The Ba–Rh antisite pair in BaRh2O4 (barium rhodium oxide) in P2_1/c (charge: 0) was studied in ML-r2SCAN, where its antisite pair formation energy (nearby sites) equals 4.46 eV.